{"formula": "Bi6HfO8(PO4)2", "sg": "C2", "case": "Zr on Hf's site", "xc": "ML-r2SCAN with HSE06 band edges", "remark": "further charges may be stable", "transition level above valence band (+1/0) [eV]": 0.6}
{"formula": "HfSc₃In₁₀AuO₂₃", "sg": "P3, #143", "case": "vacancy on the oxygen sublattice (VO)", "xc": "ML-hybrid DFT (HSE06)", "remark": "further charges may be stable", "transition level above valence band (+1/0) [eV]": 2.1}
{"formula": "CaZrTeO₆", "sg": "P3̄1c, #163", "case": "hydrogen in an interstitial position (Hᵢ)", "xc": "ML-r2SCAN with HSE06 band edges", "remark": "further charges may be stable", "transition level above valence band (+1/0) [eV]": 3.7}
{"formula": "Bi₄In₂S₉", "sg": "P3̄c1, #165", "case": "indium-on-bismuth antisite defect (InBi)", "xc": "ML-hybrid DFT (HSE06)", "remark": "further charges may be stable", "transition level above valence band (+1/0) [eV]": 0.0}
{"formula": "Ba₂SnTe₃", "sg": "P3̄m1, #164", "case": "vacancy on the tin sublattice (VSn)", "xc": "ML-DD-RSH-CAM", "remark": "further charges may be stable", "transition level above valence band (+1/0) [eV]": 0.3}
{"formula": "MgHg₃S₄", "sg": "P4̄3m, #215", "case": "hydrogen in an interstitial position (Hᵢ)", "xc": "ML-r2SCAN+rVV10 with HSE06 band edges", "remark": "further charges may be stable", "transition level above valence band (+1/0) [eV]": 1.4}
{"formula": "GaB3N4", "sg": "Pm", "case": "Si on B's site", "xc": "ML-hybrid DFT (HSE06)", "remark": "further charges may be stable", "transition level above valence band (+1/0) [eV]": 4.5}
{"formula": "Cd₄TeSe₃", "sg": "Pmm2, #25", "case": "neodymium-for-cadmium substitution (NdCd)", "xc": "ML-hybrid DFT (HSE06)", "remark": "further charges may be stable; 4f levels left out", "transition level above valence band (+1/0) [eV]": 1.3}
{"formula": "Ba₃In₂As₄", "sg": "C2/c, #15", "case": "indium self-interstitial (Inᵢ)", "xc": "ML-DD-RSH-CAM", "remark": "further charges may be stable", "transition level above valence band (+1/0) [eV]": 1.3}
{"formula": "manganese metagermanate", "sg": "Pmma, #51", "case": "nitrogen-for-oxygen substitution (NO)", "xc": "ML-r2SCAN with HSE06 band edges", "remark": "further charges may be stable", "transition level above valence band (+1/0) [eV]": 0.4}
{"formula": "SrVF7", "sg": "P21/m", "case": "F vacancy", "xc": "ML-DD-RSH-CAM", "remark": "further charges may be stable", "transition level above valence band (+1/0) [eV]": 4.0}
{"formula": "CdZn₄Se₄S", "sg": "Imm2, #44", "case": "indium-for-cadmium substitution (InCd)", "xc": "ML-hybrid DFT (HSE06)", "remark": "further charges may be stable", "transition level above valence band (+1/0) [eV]": 2.3}